Properties predicted by machine learning for known or invented materials (not calculations)

MnIr (space group P-6m2) / ML-r2SCAN / shear modulus: 121 GPa
In0.0625Ga0.9375As/ZnS on Si0.0625Ge0.9375(110) / ML-HSE06 + spin-orbit coupling (remark: this method failed a lab check) / hole barrier from the first layer into the second: 1.5 eV
RuO (space group P-62m), oxygen diffusion via vacancies, path: the easiest / ML-r2SCAN on a learned potential's paths / migration barrier: 2.1 eV
Sr₃Cd–amorphous ZrO₂ interface / ML-r2SCAN (remark: a learned potential made the glass; this method failed a lab check) / effective work function: 3.5 eV